Properties predicted by machine learning for possibly hypothetical materials (not calculations).

Crystal	Symmetry	Functional	Remark	ω_max(Γ) [cm-1]
IrAlSrO₆	P3̄1c	ML-r2SCAN+U	without LO-TO splitting	760
Al₄YN₅	P6₃mc	ML-hybrid DFT (HSE06)	without LO-TO splitting	841
Ba9Al2Zn3As2O20	Cm	ML-PBE0	without LO-TO splitting	839
InGd₃O₆	R3̄	ML-DFT (PBEsol)	without LO-TO splitting	582
CaPtAl3	I4mm	ML-DFT (r2SCAN)	without LO-TO splitting	336
Rb2Sr2Si3O9	Pc	ML-DFT (r2SCAN)	without LO-TO splitting	1064
Ba₂K₂O₃	P2₁/c	ML-DFT (r2SCAN)	without LO-TO splitting	429
SnFeMnTi	F4̄3m	ML-DFT (r2SCAN)	without LO-TO splitting	255